Calculated results with some random noise added

Formula	Space group	System	Theory	Result
wurtzite AlN	P63mc	complex of a Si_Al substitution and a Ti_Al substitution	approximate HSE06	transition level below conduction band (+2/+1) 3.19 eV
MgO	Fm-3m	H_i-H_i pair	approximate HSE06	distance of the +2/0 level below the conduction band 3.19 eV